Estimated by a model fitted to DFT

Q: What does ML-predicted r²SCAN+rVV10 give for LiTaO3(11−20) with a Sc(0001) overlayer (remark: this method failed a lab check: a work of adhesion's change between two substrates)?
A: The work of separation is 2.61 J/m².

Task: estimate the ML-predicted r²SCAN+rVV10 result for TiB2(10-11) [P6/mmm] grown on SrAgP(10-10) [P63/mmc] (remark: this method failed a lab check: work of separation).
Answer: work of separation 1.05 J/m²